Surrogate-model predictions for real and hypothetical materials:

We ran ML-HSE06 on MgMn$_2$S$_3$ (space group I4/mmm, No. 139) and found that its estimated direct gap E$_g$^dir is 3.03 eV.